crystal & space group & system & theory & remark & result \\
\hline
RbKW$_2$O$_6$ & Fm-3m & - & ML-r²SCAN & - & plasma energy 4.68 eV \\
Cu$_6$SnWS$_8$ & Iba2 & W$_{Sn}$ & ML-r2SCAN with HSE06 band edges & further charges may be stable & transition level ε(1+/0) measured from the VBM 0.82 eV \\
Li$_2$B$_3$C$_2$N & Cmcm & - & ML-r²SCAN & - & shear modulus G 117 GPa \\
a-Al$_{0.76}$Si$_{0.16}$Ti$_{0.08}$O$_{1.62}$ & - & - & an ML model of a learned potential & - & density ρ 2.87 g/cm³ \\
(110)-oriented ZrBi$_3$ surface & Cmcm & - & ML-RPBE & - & RPBE adsorption energy of H 0.00 eV \\
a-AlBLaO$_x$N$_y$ (Al:B:La = 53:39:8, O:N = 68:32) & - & - & ML-r²SCAN & a learned potential made the glass & static dielectric constant 9.1 \\
ErZn$_2$ & P6/mmm & Zn$_{i}$ migration, path: the easiest & ML-r2SCAN on a learned potential's paths & - & migration barrier E$_m$ 0.22 eV \\
ZnCuSi3O8 & P-1 & - & ML-r²SCAN & without LO-TO splitting & highest Γ-point phonon frequency 1140 cm⁻¹ \\
a-Sn$_{0.84}$Sr$_{0.1}$Zr$_{0.06}$O$_{1.9}$ & - & - & ML-r2SCAN+rVV10 & a learned potential made the glass & Young modulus 117 GPa \\
Pr$_3$Al$_4$Tm$_6$ & P-3m1 & - & ML-r²SCAN & without LO-TO splitting & highest Γ-point phonon frequency 232 cm⁻¹ \\
(11-21)-oriented Li$_2$MgGa$_4$ surface & P6$_3$/mmc & - & ML-r²SCAN & - & work function 3.84 eV \\
(10-11)-oriented NaBa$_3$Ru$_2$O$_9$ surface & P6$_3$/m & - & ML-r²SCAN & - & E$_{surf}$ 0.71 J m⁻² \\
TlNiCo$_3$O$_8$ & Pm & - & ML-r2SCAN+U & - & effective mass of electrons 2.30 mₑ \\
amorphous Ge19Sb40As10Se31 & - & - & ML-r2SCAN+rVV10 & a learned potential made the glass & Young modulus 28.5 GPa \\
NiW$_5$Al$_2$ & P-4m2 & - & ML-r²SCAN & - & shear modulus G 138 GPa \\
C$_4$Li$_4$CuN$_2$O$_4$Re & P2$_1$/c & - & ML-r2SCAN+rVV10 & - & effective mass of electrons 4.2 mₑ \\
Mn$_5$Cr$_3$Sb$_2$Cl$_{30}$ & Cc & - & ML-r2SCAN+U+rVV10 & - & effective mass of electrons 9.8 mₑ \\
BaZrCrN$_4$ & P2$_1$/m & - & ML-r²SCAN & - & predicted bandgap energy 1.67 eV \\
tungsten telluride (WTe$_2$) & R3m & (11-20) face, from the bulk band edges & ML-r²SCAN & - & VBM depth below vacuum 4.92 eV \\
Mg$_8$ZnZr$_2$ & Immm & - & ML-r²SCAN & - & plasma energy 3.33 eV \\
stack of two Sr$_3$Fe$_2$O$_5$Br$_2$ monolayers & - & - & ML-r2SCAN+rVV10 & this method failed a lab check & energy per unit area required to separate the layers 0.317 J m⁻² \\
(111)-oriented Fr$_2$SnH$_6$ surface & P4$_2$mc & - & ML-r²SCAN & - & VBM depth below vacuum 4.29 eV \\
(100)-oriented Cs$_2$KRh(CN)$_6$ surface & P2$_1$/c & from the bulk band edges & ML-HSE06 & - & VBM depth below vacuum 8.23 eV \\
Nb$_4$InB$_2$Sb & P-6m2 & - & ML-r²SCAN & - & ΔH$_f$ -0.50 eV per atom \\
crystalline AlTaC2 on amorphous ZrO2 & - & - & ML-r²SCAN & a learned potential made the glass; this method failed a lab check & effective workfunction Φ$_{eff}$ 4.36 eV \\
amorphous As33S67 & - & - & ML-r2SCAN with HSE06's shift & a learned potential made the glass; this method failed a lab check & predicted Tauc bandgap E$_g$ 2.18 eV \\
La$_5$PuHf$_3$O$_{13}$ & R3 & - & ML-PBEsol+U & - & static dielectric constant κ 27.6 \\
Mn$_3$Te$_2$S & P-3m1 & - & ML-r2SCAN+rVV10 & - & m$_h$* 0.37 mₑ \\
(112)-oriented ZrRuZn$_2$ surface & Pmmn & - & ML-r²SCAN & - & work function 4.25 eV \\
elemental phosphorus (P) & Cmce & O$_{P}$ & ML-HSE06 & further charges may be stable & transition level ε(0/1-) measured from the VBM 0.07 eV \\
LiIn$_4$Si$_8$SbAs$_6$ & P-1 & Sb$_{As}$, in the growth that favours it most & ML-r2SCAN+rVV10 with HSE06 band edges & further charges may be stable & formation energy (E$_F$ = E$_g$/2) 0.03 eV \\
Ag$_2$CaSiO$_4$ & Pc & - & ML-HSE06 & - & static dielectric constant κ 9.5 \\